Estimates, from a fitted model

# ML-estimated band gap [electronvolts]
BAs2 [Pnnm], 0.81
Sb8Br2O11, 2.86
SiInTe, 1.23
Rb4I6Pb, 3.24
K2CuSe2(H2O)2, 2.52
BiAl2.88Ga0.12S6, 2.18
ordered InTe1.5S4.5, 1.86
HSb(SO4)2, 4.82
Ga1.9Ge0.1O3, 5.02
La2MgO4, 5.06
C16H22Br6F2Cs0.4N1.6Sn, 2.72
Tb2Pt2O7, 1.88
Ni12C17(B4O29)2, 4.43
Cs2Cd2Te3, 2.44
Ga5SnSb3Te, 0.59
BAs0.63P0.37 [F-43m], 1.87